compound & symmetry & theory & remark & highest optical phonon frequency at Γ [cm^-1] \\
\hline
CuCrTiO4 & P31m & ML-r2SCAN+U & without LO-TO splitting & 720 \\